Surrogate-model predictions for materials that may not exist:

formula; method; remark; electron barrier from the first layer into the second [eV]
In0.4375Al0.5625As0.75Sb0.25/MgS1−xTex (x = 0.375) heterojunction, (001) orientation, at the in-plane lattice constant of InP; ML-HSE06+SOC; this method failed a lab check; 0.47